compound	space group	functional	second-order elastic constant C33 [GPa]
hexagonal PdNi3In2	P6/mmm, No. 191	ML-DFT (r2SCAN)	241
tetragonal La2Rh2Pd4B	P4/mmm, No. 123	ML-DFT (r2SCAN)	227
LiHf2VF11	C2/m	ML-r2SCAN+U	119
tetragonal Sr2Hf5Zr2Zn12Ag4Sn3	P-4m2, No. 115	ML-DFT (r2SCAN)	133
Sr3Ga3TaSi2O14	P321	ML-DFT (r2SCAN)	223
MoRhSn4	I4mm	ML-DFT (r2SCAN)	190
tetragonal BaAuAl3	I4mm, No. 107	ML-DFT (r2SCAN)	96
tetragonal C6RuRh	P4/mmm, No. 123	ML-DFT (r2SCAN)	601
triclinic Ag4Cd3Sn2Se9	P1, No. 1	ML-r2SCAN+rVV10	65
trigonal Hf3ZnGa3Ag2	P3m1, No. 156	ML-DFT (r2SCAN)	183
hexagonal CoRhO3	P6_3/mmc, No. 194	ML-DFT (r2SCAN)	367
monoclinic MnAlSi2	C2/m, No. 12	ML-DFT (r2SCAN)	319
orthorhombic SrLa2Si3	Cmmm, No. 65	ML-DFT (r2SCAN)	115
tetragonal Sr2YPd3Bi4	P-4m2, No. 115	ML-r2SCAN+rVV10	94
orthorhombic ZnSn5	Immm, No. 71	ML-DFT (r2SCAN)	85
triclinic Hf3H10N10O	P-1, No. 2	ML-r2SCAN+rVV10	76
orthorhombic In2GeF6	Fmmm, No. 69	ML-r2SCAN+rVV10	29
monoclinic CdF2·H2O	C2, No. 5	ML-r2SCAN+rVV10	82
triclinic Se12H14P4	P-1, No. 2	ML-r2SCAN+rVV10	18
tetragonal Mg2MnNi9	P4/mmm, No. 123	ML-DFT (r2SCAN)	223
tetragonal La2RhCuNb2O2	P-4m2, No. 115	ML-DFT (r2SCAN)	170
monoclinic Zr2NiAu	P2_1/m, No. 11	ML-DFT (r2SCAN)	180
Li2BaCa2Ge2	R-3m	ML-DFT (r2SCAN)	59
monoclinic RbY4In3S10	P2_1, No. 4	ML-DFT (r2SCAN)	66
monoclinic Zr4CoSi8Ni3Au6	Cm, No. 8	ML-DFT (r2SCAN)	244
monoclinic C2H6MnO6	P2_1/c, No. 14	ML-r2SCAN+rVV10	46
monoclinic Hf3MoB4	Pm, No. 6	ML-DFT (r2SCAN)	424
tetragonal Ba2IrAuC	P4/mmm, No. 123	ML-r2SCAN+rVV10	303
Ba3La12Y9Pt4	R-3	ML-DFT (r2SCAN)	51
rhombohedral YCu3AgBe	R3m, No. 160	ML-DFT (r2SCAN)	193
tetragonal Ir4GaAl3	P4/mmm, No. 123	ML-DFT (r2SCAN)	363
tetragonal NaAlGeSe4	I-4, No. 82	ML-DFT (r2SCAN)	34